At the ML-r2SCAN level, Ru dissolved in Mo at 650 K shows a free energy of segregation to grain boundaries of -0.95 eV.
At the ML-r2SCAN level, Sn in Pd at 400 K shows a free energy of segregation to grain boundaries of -0.28 eV.
According to ML-r2SCAN, W in Al at 700 K has a free energy of segregation to grain boundaries of -0.35 eV.
At the ML-r2SCAN level, Hg in Cu at 400 K shows a free energy of segregation to grain boundaries of -0.55 eV.
At the ML-r2SCAN level, Pb dissolved in Ti at 800 K shows a free energy of segregation to grain boundaries of -0.34 eV.
According to ML-r2SCAN, Tc dissolved in Cu at 700 K has a free energy of segregation to grain boundaries of -0.30 eV.
At the ML-r2SCAN level, Zr in Al at 900 K shows a free energy of segregation to grain boundaries of -0.42 eV.
At the ML-r2SCAN level, Sn in Cu at 400 K shows a free energy of segregation to grain boundaries of -0.63 eV.
At the ML-r2SCAN level, Tl dissolved in Mo at 750 K shows a free energy of segregation to grain boundaries of -1.33 eV.
According to ML-r2SCAN, Zn dissolved in Ru at 400 K has a free energy of segregation to grain boundaries of -0.47 eV.
According to ML-r2SCAN, Ca dissolved in Mo at 750 K has a free energy of segregation to grain boundaries of -1.45 eV.
At the ML-r2SCAN level, Y dissolved in Ag at 600 K shows a free energy of segregation to grain boundaries of -0.40 eV.